Estimates, from a fitted model

Table. ML-estimated mean atomic volume [Å³].
GeCoS2: 17.2
Sc(GeOs)2: 16.0
Au8Eu7Ge10: 22
F5TlY: 14.5
Ca30.38Rh0.62Sn20: 31
ZnH5InOF4: 10.7
Hg3Ag6Sn7Se14S6: 25
EuH7C2SO8: 9.9
RbEuZnCd2Te5: 34
SbRuI3Cl11: 30
PrBiTi2O6.94: 12.5
BaFeV2Ag2O8: 13.7
K3P3H5N: 18.6
CsTmMgTe3: 36
ZnH4As2O8 (space group P21/c): 10.7
Tb2Mn3Al9As7: 18.0
Rb6Sn3Sb2P8O32: 15.5
BaPrAgGe3O9: 15.2
K2TiGe3F12 (space group R-3m): 16.1
Ce5Sb3: 31
KNaCrO4: 15.7
K3Fe4F15: 14.5
Rb3ReO5: 19.3
Rb3Ta2Se11: 30